Properties predicted by machine learning for materials that may not exist:

Nd(OH)2Br (P2_1/m); ML-r2SCAN shifted to the HSE06 gap; Abbe number 40.5
Tl2HgI2Cl2 (I4/mmm); ML-r2SCAN+rVV10 shifted to the HSE06 gap; Abbe number 10.6
K2Ca2UO6 (C2/m); ML-r2SCAN shifted to the HSE06 gap; Abbe number 36.1
Cs2Ge(OH)6 (Pna2_1); ML-r2SCAN shifted to the HSE06 gap; Abbe number 64
Na4Co7(PO4)6 (Cm); ML-r2SCAN+U shifted to the HSE06 gap; Abbe number 52.6
C27H34N6RuGe3 (R3); ML-r2SCAN+rVV10 shifted to the HSE06 gap; Abbe number 20.3
CsIF6 (R-3); ML-r2SCAN shifted to the HSE06 gap; Abbe number 27.1
Cs3Tl(SO4)2 (P-3m1); ML-r2SCAN shifted to the HSE06 gap; Abbe number 47.6
La2NPoF (C2/m); ML-r2SCAN shifted to the HSE06 gap; Abbe number 7.4
Cu2Ga2Ge4O13 (P2_1/m); ML-r2SCAN+U shifted to the HSE06 gap; Abbe number 38.2
Ba5Ti4Ge(BO3)10 (C2/c); ML-r2SCAN+rVV10 shifted to the HSE06 gap; Abbe number 34.9
Na2LiVCl6 (R3); ML-r2SCAN+U shifted to the HSE06 gap; Abbe number 26.0
K2CaBr4 (P2_1); ML-r2SCAN+rVV10 shifted to the HSE06 gap; Abbe number 36.8
NaSCN (Pnma); ML-r2SCAN+rVV10 shifted to the HSE06 gap; Abbe number 27.9
C9H12N2O7S (P-1); ML-r2SCAN+rVV10 shifted to the HSE06 gap; Abbe number 22.5
KBSe2O8 (P4/ncc); ML-r2SCAN shifted to the HSE06 gap; Abbe number 56.0
Cu2ZnO3 (Immm); ML-r2SCAN shifted to the HSE06 gap; Abbe number 9.2
Sn12H22N2F3S (Pc); ML-r2SCAN+rVV10 shifted to the HSE06 gap; Abbe number 7.1
NbPo2Cl (Pnma); ML-r2SCAN+rVV10 shifted to the HSE06 gap; Abbe number 6.9
Gd2Hf4CuSe6O6 (Cmc2_1); ML-r2SCAN shifted to the HSE06 gap; Abbe number 9.6
KBa2ReN4 (Pmn2_1); ML-r2SCAN shifted to the HSE06 gap; Abbe number 13.0
Ni3GeO6 (R3); ML-r2SCAN+U shifted to the HSE06 gap; Abbe number 6.4
YNpCl6 (P-6); ML-r2SCAN+rVV10 shifted to the HSE06 gap; Abbe number 42.6
SrZn3SnS5 (R3); ML-r2SCAN+rVV10 shifted to the HSE06 gap; Abbe number 10.5
C14H10Br4O6Zn (P-1); ML-r2SCAN+rVV10 shifted to the HSE06 gap; Abbe number 21.5
CeNbO4 (Pnc2); ML-r2SCAN+U shifted to the HSE06 gap; Abbe number 23.8
InV3F18 (P-3); ML-r2SCAN+rVV10 shifted to the HSE06 gap; Abbe number 25.2
beta-Y(BH4)3; ML-r2SCAN shifted to the HSE06 gap; Abbe number 34.3
Ba2ZnB6O12 (P-1); ML-r2SCAN shifted to the HSE06 gap; Abbe number 68
Cs4K2Br3Cl3F24 (P4nc); ML-r2SCAN shifted to the HSE06 gap; Abbe number 32.8
VO(SbO4) (Pna2_1); ML-r2SCAN shifted to the HSE06 gap; Abbe number 17.4
Sr4Zr3TeO12 (Im-3m); ML-r2SCAN with independent particles and HSE06's gap; Abbe number 18.7